the Zr₅Pb₃–β-Ga₂O₃(001) interface was studied in ML-r²SCAN with HSE06 band edges (remark: this method failed a lab check), where its electron barrier equals -0.12 eV.
Within ML-r²SCAN with HSE06 band edges, YSb on Si(001) (remark: this method failed a lab check) is found to have an electron barrier of 0.30 eV.
the RuB₂–H-terminated diamond(100) interface was studied in ML-r²SCAN with HSE06 band edges (remark: this method failed a lab check), where its electron barrier equals 4.78 eV.
the ScNi–SiGe(100) interface was studied in ML-r²SCAN with HSE06 band edges (remark: this method failed a lab check), where its electron barrier equals 0.33 eV.
Within ML-r²SCAN with HSE06 band edges, the YB₁₂–CdTe(110) interface (remark: this method failed a lab check) is found to have an electron barrier of 0.07 eV.
Sc3FeC4 on β-Ga2O3(100) was studied in ML-r²SCAN with HSE06 band edges (remark: this method failed a lab check), where its electron barrier equals 0.02 eV.
Within ML-r²SCAN with HSE06 band edges, the Au₃Cu–CdS(0001̄) interface (remark: this method failed a lab check) is found to have an electron barrier of 0.51 eV.
Within ML-r²SCAN with HSE06 band edges, the ErAu₂–6H-SiC(0001) interface (remark: this method failed a lab check; 4f levels left out) is found to have an electron barrier of 1.24 eV.
Within ML-r²SCAN with HSE06 band edges, the ScPt₃–Si(111) interface (remark: this method failed a lab check) is found to have an electron barrier of 0.62 eV.
Within ML-r²SCAN with HSE06 band edges, Pd2Ge on Si(111) (remark: this method failed a lab check) is found to have an electron barrier of 0.60 eV.
Within ML-r²SCAN with HSE06 band edges, the ScGa₃–CdS(0001̄) interface (remark: this method failed a lab check) is found to have an electron barrier of 0.14 eV.
Within ML-r²SCAN with HSE06 band edges, the TiNi₂Ga–H-terminated diamond(110) interface (remark: this method failed a lab check) is found to have an electron barrier of 4.91 eV.